ML-DFT (r2SCAN) predicts that a dilute Y solute in Pt [Fm-3m] has a heat of solution from its element of -3.85 eV.

ML-DFT (r2SCAN) predicts that amorphous Se₆₇In₁₈Ge₁₅ (remark: a learned potential made the glass) has a static dielectric constant of 13.0.

ML-DFT (r2SCAN) gives the (001) surface of Sc3Ti4Sn2Ge2 [Immm] a work function of 3.14 eV.

ML-r2SCAN with HSE06 band edges predicts that ZrOs on top of Ge(100) (remark: this method failed a lab check) has an electron barrier of 0.38 eV.